Estimates, from a fitted model

Columns: ML-estimated lattice thermal conductivity [W/mK]; ML-estimated characteristic Debye temperature [K]; ML-estimated formation energy [eV atom⁻¹]; ML-estimated mean atomic volume [Å^3]; ML-estimated room-temperature thermal conductivity [W/(m K)]
W0.95Mo0.05Se2 (P6_3/mmc): 24.3, 240, -0.65, 20, 27.6
In4Ni2Gd5: 2.69, 220, -0.57, 24, 9.5
Sr0.705Ca0.235Fe4Sb12.08: 1.56, 290, -0.19, 23, 1.72
La0.02Ti0.98Se2: 2.17, 230, -1.23, 22, 3.40
NbSiHf2: 17.6, 310, -0.63, 18.6, 20.9
TiSO: 4.44, 440, -2.31, 14.9, 4.63
BiCdCuSe3: 0.87, 180, -0.42, 25, 0.63
Ba0.85Ca0.15Fe2As2: 3.41, 290, -0.62, 20, 2.22
TaSbPd (F-43m): 3.83, 220, -0.30, 18.9, 5.3
Ta0.729Nb0.081CoSb: 2.88, 330, -0.32, 17.8, 3.55
Er0.96Y0.04NiSb: 3.64, 320, -0.96, 21, 3.16
Bi2Sc2Sr: 3.08, 210, -0.84, 29, 2.71
ZrAsNi: 6.9, 360, -0.98, 15.2, 8.3
HgAs2Te: 0.83, 160, -0.05, 26, 1.15
AuGaNd: 2.92, 230, -0.79, 22, 8.6
TlBaS4P: 0.61, 190, -1.12, 27, 0.75